Calculated results with some random noise added

compound, symmetry, system, functional, remark, result
wurtzite BeO, -, substitutional B on the Be site directly beside F on the O sublattice, approximate HSE06, B_Be–F_O can rearrange into a lower defect, energy gain upon B_Be(0) + F_O(+1) → B_Be–F_O(+1) 1.06 eV
bulk 2H-MoS2, -, nearest-neighbor pair of substitutional P on the S sublattice and O at a S site, approximate HSE06, -, binding energy for O_S(0) + P_S(-1) + h⁺ → O_S–P_S(0) 0.01 eV
wurtzite ZnO, P63mc, S_O substitution beside Li on the Zn site, approximate HSE06, Li_Zn probably holds its hole too weakly here; the host may rearrange around S_O(+2), association energy for Li_Zn(-1) + S_O(+2) → Li_Zn–S_O(+1) 1.55 eV
sinoite (Si2N2O), -, Al substituting for Si adjacent to the C_N substitutional defect, approximate HSE06, -, fixed-charge binding energy (q = 0) -0.16 eV